Crystal; Space group; Case; Method; Remark; Result
Ag2Si3O7; Cmc21; -; ML-r2SCAN and HSE06; -; static dielectric constant ε_0 6.5
β-AlGaO3/β-Ga2O3 heterostructure on a (010) β-Al1.5Ga0.5O3 substrate; -; -; an ML model of a dielectric-dependent hybrid + SOC; this method failed a lab check; VBO (β-AlGaO3 − β-Ga2O3) 0.0 eV
Al12Si; Im-3, cubic; -; ML-DFT-r2SCAN; -; bulk modulus 85 GPa
Rb6IBr5; C2/m, monoclinic; -; ML-r2SCAN+rVV10; -; hole effective mass 5 m0
ScPt3/GaN(0001) contact; -; -; ML-r2SCAN with HSE06 band edges; this method failed a lab check; barrier height Φ_Bn 1.5 eV
La3Al2RhO9; P-3m1; neutral Rh vacancy, Rh-rich; ML-DFT-r2SCAN; -; E_f 2.3 eV
Na2PuI4Br2; I4, tetragonal; -; ML-r2SCAN+U+rVV10; -; electron effective mass 18 m0
Ca2La5Au; I4/mmm, tetragonal; -; ML-DFT-r2SCAN; -; predicted VBM–CBM gap 0.0 eV